Estimated by a model fitted to DFT

film of I-43m Pd$_{16}$S$_7$ (110) on Pnma zirconium monogermanide (010) by estimated r2SCAN+rVV10 => work of separation 3.3 J/m²
TiO2-terminated cubic perovskite-type barium titanate (001)/calcium (001) interface by estimated r2SCAN+rVV10 (remark: this method failed a lab check: a work of adhesion's change between two substrates) => work of separation 2.63 J/m²
film of P6$_3$/mmc MgMoN$_2$ (10-12) on P4mm barium titanate (110) by estimated r2SCAN+rVV10 => work of separation 1.61 J/m²
film of Cmcm FeAl$_6$ (100) on P6$_3$/mmc rhenium (10-11) by estimated r2SCAN+rVV10 => work of separation 4.6 J/m²
Pm-3m ScPd3(110) on P42/mnm SnO2(100) by estimated r2SCAN+rVV10 (remark: this method failed a lab check: work of separation) => work of separation 2.18 J/m²
film of Im-3m vanadium (110) on P-42$_1$m barium tritelluride (100) by estimated r2SCAN+rVV10 (remark: this method failed a lab check: work of separation) => work of separation 2.83 J/m²
film of P6/mmm tantalum diboride (10-11) on Immm cesium peroxide (010) by estimated r2SCAN+rVV10 (remark: this method failed a lab check: work of separation) => work of separation 0.79 J/m²
Fm-3m Cs2TeCl6(110) on F-43m AlSb(110) by estimated r2SCAN+rVV10 => work of separation 0.74 J/m²